Estimates for ideal, clean interfaces

antifluorite Ir$_2$P(100)/orthorhombic Ru$_5$Si$_3$(010) interface by estimated r2SCAN+rVV10 -> ideal work of separation 4.96 J/m^2
α-Pa(110)/monoclinic Co$_2$Al$_9$(101) interface by estimated r2SCAN+rVV10 -> ideal work of separation 3.88 J/m^2